Surrogate-model predictions for real and hypothetical materials (not calculations).

Calculations on NaZn2AlS4 (I-42m) with ML-r2SCAN and r2SCAN+rVV10 yield a reflectance in the transparent region below the gap of 0.132.
Calculations on Sr3SiO5 (I4/mcm) with ML-r2SCAN meta-GGA yield a reflectance in the transparent region below the gap of 0.082.
With ML-HSE06 hybrid DFT, we obtain for Cu5Nb2O10 (P2_1/c) a reflectance in the transparent region below the gap of 0.143.
With ML-HSE06 hybrid DFT, we obtain for Ra2As2CoTe2O12 (R-3) a reflectance in the transparent region below the gap of 0.094.
With ML-HSE06 hybrid DFT, we obtain for Na2V(TeO4)F3 (P-1) a reflectance in the transparent region below the gap of 0.071.
With ML-HSE06 hybrid DFT, we obtain for PrClF2 (P-3m1) a reflectance in the transparent region below the gap of 0.070.
With ML-r2SCAN+U and HSE06, we obtain for BaMgVF6 (P2_1) a reflectance in the transparent region below the gap of 0.0377.
With ML-HSE06 hybrid DFT, we obtain for ordered Rb4Zr0.4Ti0.6O4 (Cc) a reflectance in the transparent region below the gap of 0.0607.
With ML-HSE06 hybrid DFT, we obtain for GeAs2Se6 (R3) a reflectance in the transparent region below the gap of 0.263.
With ML-r2SCAN and r2SCAN+rVV10, we obtain for Sr5GeTe5Se2 (P1) a reflectance in the transparent region below the gap of 0.187.
With ML-r2SCAN meta-GGA, we obtain for Cs2LiBF6 (P-3m1) a reflectance in the transparent region below the gap of 0.0306.
Calculations on Sr3In6GeP8 (Fddd) with ML-r2SCAN and r2SCAN+rVV10 yield a reflectance in the transparent region below the gap of 0.273.
Calculations on KReO4 (I4_1/amd) with ML-HSE06 hybrid DFT yield a reflectance in the transparent region below the gap of 0.0492.
Calculations on ZrSMoO8 (P2/m) with ML-r2SCAN and r2SCAN+rVV10 yield a reflectance in the transparent region below the gap of 0.091.
Calculations on Ca4OF6 (Cmcm) with ML-r2SCAN meta-GGA yield a reflectance in the transparent region below the gap of 0.0439.
Calculations on MnPdO4 (C2/m) with ML-HSE06 hybrid DFT yield a reflectance in the transparent region below the gap of 0.213.